# Properties predicted by machine learning

Q: What does ML-DFT-r2SCAN give for the Rh2Si/AlSb(001) metal-semiconductor junction?
A: The γ_int is 0.47 J m⁻².